Estimated by a model fitted to DFT

Q: What does estimated HSE06 give for substitutional Cu on the Hf site next to a single Li atom replacing Hf in polar orthorhombic HfO2?
A: The defect-pair binding energy for Cu_Hf(-1) + Li_Hf(0) → Cu_Hf–Li_Hf(-1) is 1.41 eV.

Q: What does ML-HSE06 give for a complex of the N_i defect and interstitial Mn at nearest-neighbour separation in sapphire (Al2O3) (remark: shallow levels aren't counted)?
A: The distance of the -1/-2 level below the conduction band is 0.47 eV.

Task: estimate the surrogate HSE06 result for iodine on the nitrogen site next to substitutional tin on the silicon sublattice in β-Si3N4 (P63/m).
Answer: pair binding energy at total charge +2 0.07 eV

Q: What does surrogate HSE06 give for a complex of an Al_Ge substitution and a nickel atom at an interstitial site in germanium?
A: The defect-pair binding energy for Al_Ge(-1) + Ni_i(0) → Al_Ge–Ni_i(-1) is 0.18 eV.

Q: What does estimated DFT-HSE06 give for a vanadium atom occupying a Si lattice site next to an Au atom occupying a C lattice site in 4H-silicon carbide (P6_3mc, hexagonal)?
A: The binding energy (positive if they attract) (Au_C(0) + vanadium_Si(+1) → Au_C–vanadium_Si(+1)) is 1.51 eV.

Task: estimate the ML-predicted HSE06 result for a complex of Cd substituting for Ga and Cu substituting for Ga in wurtzite GaN (remark: shallow levels aren't counted).
Answer: ε(-2/-3) referenced to the valence band edge 2.39 eV

Q: What does estimated HSE06 give for the interstitial Pt atom in charge state 0 in bixbyite In2O3?
A: The migration barrier is 1.47 eV.

Q: What does ML-HSE06 give for Mn_int^+2 in Cu2O (Pn-3m) (cuprite)?
A: The kinetic barrier to long-range diffusion is 0.53 eV.

Task: estimate the ML-HSE06 result for the first-neighbour pair formed by C occupying one Zn site and an interstitial Cu atom in zinc-blende ZnSe.
Answer: binding energy (attraction positive) for C_Zn(0) + Cu_i(+1) → C_Zn–Cu_i(+1) 0.99 eV

Q: What does ML-estimated r2SCAN give for gallium hopping via vacancies in La2O3 (P-3m1) (hexagonal, on O's site, paired with a vacancy of O, charge +1)?
A: The migration barrier is 2.34 eV.

Task: estimate the ML-estimated HSE06 result for the +2 state of mobile interstitial Ru in WSe2 (P63/mmc) (bulk 2H).
Answer: migration barrier 1.37 eV

Q: What does surrogate HSE06 give for one Co atom in an interstitial position as a nearest neighbour of the C_Si substitutional defect in silicon (remark: shallow levels aren't counted)?
A: The +1/0 level, VBM-referenced is 0.9 eV.

Q: What does estimated HSE06 give for a complex of Sn on the Ga sublattice and substitutional I on the Sb site at nearest-neighbour separation in zinc-blende GaSb (F-43m) (remark: shallow levels aren't counted)?
A: The ε(+3/+1) − E_V is 0.2 eV.

Q: What does surrogate HSE06 give for a Na atom at an interstitial site beside a Cu interstitial in α-quartz SiO2?
A: The binding energy at E_F = the valence band's top is -1.44 eV.

Task: estimate the surrogate HSE06 result for the nearest-neighbour configuration of Bi substituting for C and the Bi-on-C substitution in diamond.
Answer: binding energy of the neutral pair 1.86 eV

Q: What does surrogate HSE06 give for a N atom occupying an O site paired with a Cl atom at an interstitial site in β-Ga2O3 (C2/m)?
A: The binding energy in the neutral charge state is 1.69 eV.